Neither calculated nor measured, every value below is a machine-learned model's estimate of what the named method would find. Some random noise has been added.

If ML-DFT-r2SCAN is used for an extra Co atom between lattice sites sitting between the W film and the Si(110) surface (remark: an idealized interface), the resulting solute segregation energy (energy with the dopant at its preferred interface site less that with it in the semiconductor) is about -2.0 eV.
ML-DFT-r2SCAN predicts the interfacial dopant segregation energy for Mg at a site normally held by Ge at the Ge(100) face beneath a layer of NiSi (MnP type) (remark: an idealized interface) to be -1.68 eV.
The value we adopt for the ML-DFT-HSE06 complex binding energy (energy released on pairing) for neutral pair from neutral constituents of Zr on Ga's site next to interstitial Cr in zinc-blende GaSb (F-43m) is 1.88 eV.
[ML-DFT-HSE06] The binding energy (positive if they attract) (between neutral defects) for the Sb-Pt pair (Sb(Si)–Pt(i)) in diamond cubic Si is 0.1 eV.
The ML-DFT-r2SCAN prediction for the segregation energy per dopant atom of Be substituting for Si at the Mo/Si(111) interface (remark: an idealized interface) is -2.1 eV.
Our ML-DFT-HSE06 estimate of the binding energy (positive if they attract) (between neutral defects) for the Fe–Ta complex (Fe_Ge–Ta_i) in α-germanium is about 2.5 eV.
In the case of a Te-on-Sb substitution adjacent to the F interstitial in zinc-blende GaSb, the E_b (neutral pair from neutral constituents, isolated defects minus complex) from ML-DFT-HSE06 is about 1.5 eV.
The predicted binding energy (positive if they attract) (between neutral defects) for the sodium-cobalt pair (Naᵢ–Coᵢ) in OZn, using ML-DFT-HSE06, is 0.82 eV.
What does ML-DFT-r2SCAN give for the interfacial dopant segregation energy of the Sn-on-Ge substitution at the Ge(100) face beneath a layer of amorphous TiZrO4 (remark: an idealized interface; a learned potential made the glass)? -0.3 eV.
The entry for a nearest-neighbor Ag_i–Li_i pair in C-type Sc2O3 records the ML-DFT-HSE06 binding energy of the complex (neutral defects, energy released on pairing) as about 0.4 eV.
The ML-DFT-r2SCAN result for the film-substrate work of separation (including relaxation, with the impurity remaining on the surface where it is more stable) of MgF2(110) coated with Cu(111), with an amount of Cl equivalent to 2/3 ML at the boundary (remark: not checked against measurements) is 0.0 J/m^2.
When Ge on the B site complexed with Bi on the N site (GeB–BiN) in boron nitride (BN) (F-43m) is treated with ML-DFT-HSE06, the binding energy E$_b$ (neutral pair from neutral constituents, positive if bound) is -1.9 eV.
As for the Re_{Ga}-Au_{Ga} complex in beta-Ga₂O₃, the binding energy of the complex (neutral defects, energy cost of separating the pair) with ML-DFT-HSE06 comes out at 0.84 eV.
For a system consisting of H at an interstitial site neighboring W at an interstitial site in Si (silicon), the ML-DFT-HSE06 E_bind for neutral defects (energy cost of separating the pair) is 2.0 eV.
Applied to the vacancy-dopant cluster Zn3V in diamond cubic elemental silicon (Fd-3m, no. 227) after capturing an extra W atom between lattice sites (remark: all defects neutral), ML-DFT-HSE06 gives the interstitial-to-cluster binding energy as 2.2 eV.
Entry for a substitutional W impurity at the Ga site paired with Zn in an interstitial position in zinc-blende gallium monoarsenide: ML-DFT-HSE06 pair binding energy for neutral pair from neutral constituents (energy cost of separating the pair) = 0.78 eV.
Property: work of separation (relaxed, with the impurity staying on whichever surface gives the lower energy); system: the interface between W(110) and TiC(001) containing C at 9.5 atoms per nm² (remark: this method has passed no lab check, and failed one on pairs that react); ML-r2SCAN+rVV10 value: 3.69 J/m^2.
